Task: estimate the ML-r2SCAN, from the Fermi surface result for orthorhombic Y2MgC9 (space group Cmcm).
Answer: mean plasma frequency 4.96 eV